ML-r2SCAN predicts that La4V6Si2Au in Pmn21 has a Debye temperature (ΘD) of 257 K.
ML-r2SCAN+U gives RbSbO3 in Pm-3m a mass per unit volume of 6.46 g cm⁻³.